Estimated by a model fitted to DFT

## Zr(0001) coating on SrMoO4(112)
ML-estimated r2SCAN+rVV10 results
remark: this method failed a lab check: a work of adhesion's change between two substrates
work of separation: 2.46 J/m2

## Ta5B6(010) (Cmmm)/Ti2N(110) (P42/mnm)
ML-estimated r2SCAN+rVV10 results
work of separation: 5.01 J/m2

## BaZrO3(100) (Pm-3m)/CaAgP(10-10) (P-62m)
ML-estimated r2SCAN+rVV10 results
work of separation: 1.57 J/m2

## CoGe(110) (C2/m)/LiPb(10-11) (R-3m)
ML-estimated r2SCAN+rVV10 results
work of separation: 1.73 J/m2

## Pmmn TaNi3(001) on Cmcm La3TaO7(110)
ML-estimated r2SCAN+rVV10 results
remark: this method failed a lab check: work of separation
work of separation: 1.43 J/m2

## Fe(100) (Im-3m)/LiBr(110) (Fm-3m)
ML-estimated r2SCAN+rVV10 results
remark: this method failed a lab check: work of separation
work of separation: 0.55 J/m2

## P63/mmc Hf(10-10) on I4/mcm Ni2B(101)
ML-estimated r2SCAN+rVV10 results
work of separation: 5.06 J/m2

## Hf(0001) coating on Ni2B(112)
ML-estimated r2SCAN+rVV10 results
remark: this method has passed no lab check, and failed one on pairs that react
work of separation: 5.01 J/m2

## Pb3O4(100) (Pbam)/AlGaAs2(100) (P-4m2) [zincblende (110)]
ML-estimated r2SCAN+rVV10 results
work of separation: 1.48 J/m2

## Pd2Ge(10-10) (P-62m)/WC(11-20) (P-6m2)
ML-estimated r2SCAN+rVV10 results
work of separation: 3.55 J/m2

## Pd2Si(11-21) (P-62m)/CuAlTe2(110) (I-42d)
ML-estimated r2SCAN+rVV10 results
remark: this method failed a lab check: work of separation
work of separation: 1.12 J/m2

## NbIr(100) (P4/mmm)/MoSi2(001) (I4/mmm)
ML-estimated r2SCAN+rVV10 results
work of separation: 4.8 J/m2